formula, method, remark, static dielectric constant
amorphous La52B48 oxide, ML-DFT-r2SCAN, a learned potential made the glass, 15.7
melt-quenched amorphous Si0.7Na0.3O1.37N0.12, ML-DFT-r2SCAN, a learned potential made the glass, 5.55
"melt-quenched amorphous Nb2O5-GeO2 (26.1 mol% GeO2, balance Nb2O5)", ML-DFT-r2SCAN, a learned potential made the glass, 19.8
"melt-quenched amorphous Ta2O5-SiO2-Sc2O3 (21.4 mol% SiO2 and 8.9 mol% Sc2O3, balance Ta2O5)", ML-DFT-r2SCAN, a learned potential made the glass, 15.8
melt-quenched amorphous Si0.62Al0.38O1.45N0.24, ML-DFT-r2SCAN, a learned potential made the glass, 5.91
amorphous Te81S19 oxide, ML-DFT-r2SCAN, a learned potential made the glass, 21.4
amorphous Fe71B29 oxynitride with 38% N, ML-DFT-r2SCAN, a learned potential made the glass, 13.2
melt-quenched amorphous Sn0.64Zr0.28Al0.08O1.17N0.53, ML-DFT-r2SCAN, a learned potential made the glass, 21.0
amorphous Sn78La15In7 oxide, ML-DFT-r2SCAN, a learned potential made the glass, 15.8
melt-quenched amorphous Ga2O3-La2O3-HfO2 (molar ratio 40.9:33:26.1), ML-DFT-r2SCAN, a learned potential made the glass, 18.0
melt-quenched amorphous Ta2O5-Nb2O5-TeO2-TiO2 (molar ratio 26.7:21.5:35.6:16.3), ML-DFT-r2SCAN, a learned potential made the glass, 22.1
amorphous Ta75Sr25 oxide, ML-DFT-r2SCAN, a learned potential made the glass, 16.7